# Predictions of a model fitted to DFT for known or invented materials

orthorhombic magnesium indium selenide (MgIn2Se4) [#74] by ML-r²SCAN → electronic permittivity by r2SCAN 7.69
orthorhombic CsKCe6H4N10 [#36] by ML-HSE06 → electronic permittivity 6.59